LaHfNbO5 (space group Cmc21) by ML-r2SCAN meta-GGA => c-axis hole mass m_h,c 2.1 m0
Ni7Li7Sr14C6N30 (space group P-1) by ML-r2SCAN meta-GGA => estimated hydrostatic deformation potential of the lowest direct gap (dE/d ln V) 0.1 eV
Ba3Sc2Co4F20 (space group P21/c) by ML-r2SCAN+U => splitting between the top valence band and the next same-spin band 0.00 eV
InP0.6875Sb0.3125/GaSb heterostructure, coherently strained to (001)-oriented GaAs by ML-HSE06+SOC => estimated energy gap of GaSb 0.53 eV
Sc2Ca10N7 (space group P-3m1) by ML-r2SCAN meta-GGA => luminous transmittance of a 10 nm thick film 73 %
ordered CaMg0.75Zn0.25CuN (space group P-3m1) by ML-r2SCAN meta-GGA => reflectance at 650 nm 49 %
V2O (space group I4/mcm) by ML-r2SCAN meta-GGA => interband contribution to ε_2 at 5 eV 6.8
SnFe2Al15Mg21Ba14 (space group C2/m) by ML-r2SCAN meta-GGA => cohesive energy with SOC 2.5 eV atom⁻¹
Ge6S7 (space group P21/m), temperature: 300 K by ML-r2SCAN+rVV10 => phonon frequency below which 50% of the heat is carried 47 cm-1
Ga2SiO5 (space group Cmc21), at 300 K by ML-r2SCAN meta-GGA => percent of lattice heat conduction due to interband phonon tunneling 10
C3H6K2S10O4 (space group P-1) by ML-r2SCAN+rVV10 shifted to the HSE06 gap => ideal PCE at 0.5 μm absorber thickness (direct transitions only) 1 %
Sn2TiO6 (space group C2) by ML-r2SCAN meta-GGA => averaged LO-phonon energy E_LO 73 meV
PdScSi (space group Pnma) by ML-r2SCAN meta-GGA => real relative permittivity (n² − k²) at 633 nm 2
MgPdO5As (space group P-1) by ML-r2SCAN meta-GGA => total magnetic moment per atom 0.00 μB per atom
InAg2Tb (space group I41/acd) by ML-r2SCAN meta-GGA => reflectance at 450 nm 51 %
Al0.4375Ga0.5625As0.4375Sb0.5625/In0.5Al0.25Ga0.25As on InP(001) by ML-HSE06+SOC => estimated energy gap of Al0.4375Ga0.5625As0.4375Sb0.5625 1.3 eV
Cu2Al2Se3S (space group C2), As on Se's site by ML-r2SCAN, against HSE06's band edges => deepest defect transition level, from the nearer of the VBM and CBM 0.9 eV
Al3Li3Si3GeS11 (space group Cmcm) by ML-r2SCAN+rVV10 and r2SCAN => total integrated IR intensity 8085 km/mol
Sn4Cu (space group Ccce) by ML-r2SCAN meta-GGA => C66 14 GPa
AlAu4Ba2Si3 (space group P-4m2) by ML-r2SCAN meta-GGA => interband contribution to ε_2 at 1 eV 20
Zr8PdZn2 (space group C2/m) by ML-r2SCAN meta-GGA => C66 39 GPa
ReMoB4 (space group P63/mmc) by ML-GGA-PBEsol => DOS at E_F 0.21 per eV per atom
ZrSe3(001) on CaF2(110) by ML-r2SCAN+rVV10 => shortest distance across the interface 3.2 Å
W4SiC4 (space group I4/m) by ML-r2SCAN meta-GGA => C44 171 GPa
Pd5Bi5Cu3Ti2 (space group I4/mmm) by ML-r2SCAN+rVV10 => interband contribution to ε_2 at 2 eV 24
NbTi3N2 (space group Cmcm) by ML-r2SCAN meta-GGA => total DOS at the Fermi energy calculated with SOC 0.44 per eV per atom
BeDyCsSe3 (space group Cmcm) by ML-HSE06 hybrid DFT => α_e 23 Å³ per formula unit
Ba3Zn3TeO14As2 (space group P1) by ML-r2SCAN meta-GGA => largest electromechanical coupling k_t² 3.0 %
La2Zr2B2Pt6Rh3 (space group P-3m1) by ML-r2SCAN meta-GGA => lowest plasmon excitation energy 13 eV
TaTi2B4 (space group Imm2) by ML-r2SCAN meta-GGA => Young's modulus 553 GPa
CdCuPd2 (space group P4/mmm) by ML-r2SCAN meta-GGA => maximum spin moment within an atomic sphere 0.3 μ_B
Zr3O(0001) on Pd2Si(0001) by ML-r2SCAN+rVV10 => ΔΦ (Zr3O relative to Pd2Si) -0.2 eV